Surrogate-model predictions

Q: What does surrogate HSE06 give for a F substitutional on O next to vanadium in an interstitial position in α-Al2O3 (remark: shallow levels aren't counted)?
A: The trap level E_t − E_v (+/0) is 6.3 eV.

Task: estimate the ML-estimated HSE06 result for one Cu atom in place of a host Hf atom as a nearest neighbour of substitutional Sn on the Hf site in HfO2 in Pca21 (remark: shallow levels aren't counted).
Answer: 0/-1 thermodynamic level (from VBM) 1.01 eV

Task: estimate the ML-estimated HSE06 result for a complex of Se occupying one C site and the Mg_C substitutional defect at nearest-neighbour separation in diamond (remark: shallow levels aren't counted).
Answer: energy of the +1/0 transition above the valence band top 1.6 eV

Task: estimate the ML-estimated HSE06 result for O on Mg's site next to interstitial K in rock-salt MgO (remark: shallow levels aren't counted).
Answer: transition level for -2/-3 relative to the VBM 5.95 eV

Q: What does surrogate HSE06 give for a complex of a Nb atom occupying a Ga site and a Cl interstitial in β-Ga2O3 (remark: shallow levels aren't counted)?
A: The thermodynamic 0/-1 level above the valence band is 3.83 eV.

Task: estimate the ML-HSE06 result for the P_Si-C_i pair in alpha-quartz SiO2 in P3221 (remark: shallow levels aren't counted).
Answer: location of ε(+2/+1) above the valence band edge 1.87 eV

Task: estimate the surrogate HSE06 result for C replacing an O atom next to a Se_O substitution in bixbyite In2O3 (remark: shallow levels aren't counted).
Answer: ε(+8/+6) above the valence band maximum 0.03 eV

Task: estimate the ML-HSE06 result for Sc replacing a Si atom next to substitutional Zn on the Si sublattice in diamond cubic Si (remark: shallow levels aren't counted).
Answer: thermodynamic +1/0 level above the valence band 0.12 eV